1. Ca2AmSbO6 (Pc): ML-r2SCAN and HSE06 low-frequency dielectric constant 16.0
2. AsCaMnPbTe$_4$ (Pmmm): ML-r2SCAN+rVV10 rigidity modulus 22.1 GPa
3. AcK$_3$La$_2$S$_6$ (C2/m): ML-r2SCAN, without spin-orbit coupling, over all directions average electron effective mass 0.72 mₑ
4. Ga$_2$LaPt$_3$ (P6/mmm), (10$\bar{1}$1) surface plane: ML-r²SCAN work function 4.18 eV
5. amorphous Mg$_{16.5}$Si$_{12.2}$Y$_{10.4}$Ti$_{4.4}$O$_{39}$N$_{17.5}$: ML-HSE (remark: a learned potential made the glass) predicted bandgap with tail states 3.65 eV
6. Ca$_2$F$_3$PSn (P6$_3$mc): ML-r²SCAN m$_h$* 0.61 mₑ
7. amorphous SiO$_2$/HfO$_2$ with a mixed-oxide dipole layer (75% Ca, 25% Ge): ML-r²SCAN (remark: a learned potential made the glass; this method failed a lab check; the HfO2 is largely crystalline) Vth change -0.689 V
8. amorphous La$_{0.7}$Hf$_{0.3}$O$_{1.41}$P$_{0.16}$–4H-SiC interface: ML-r2SCAN with hybrid band edges (remark: a learned potential made the glass; this method failed a lab check) conduction-band offset ΔE$_c$ (La$_{0.7}$Hf$_{0.3}$O$_{1.41}$P$_{0.16}$ relative to 4H-SiC) 0.49 eV
9. PaCu₃B (Pm3̄m), (100) surface plane: ML-r²SCAN work function 3.84 eV
10. Fe$_5$Pd$_2$Pt$_5$ (C2/m), (101) surface plane: ML-r²SCAN surface energy γ 1.95 J/m²
11. Nb6Si4PdPt (Cmcm), (010) surface: ML-r²SCAN surface energy γ 2.09 J/m²
12. Zn(0001) on NaCl(110) (rock salt structure): ML-r2SCAN+rVV10 with HSE06 band edges n-SBH 2.83 eV
13. amorphous Sc$_{25}$Al$_{15.8}$B$_{3.1}$O$_{37.1}$N$_{19.1}$: ML-r²SCAN (remark: a learned potential made the glass) static dielectric constant 16.3
14. BiMg2ScO6 (R3): ML-r2SCAN+U average electron effective mass 0.60 mₑ
15. NiPdO2 (R-3m), O migration by the interstitial mechanism, path: the easiest: ML-r2SCAN+U on a learned potential's paths barrier height for migration 1.08 eV
16. CdSTeZn (Fmm2): ML-r²SCAN average electron effective mass 0.137 mₑ